Calculated results with some random noise added

approximate DFT-HSE06 run on θ-Al2O3 (C2/m), N on O's site next to a vacancy of Al (remark: N_O–v_Al can rearrange into a lower defect) finished: Eb ((N_O-v_Al)[2-] formed from N_O[0] + v_Al[2-], positive = bound) = 1.18 eV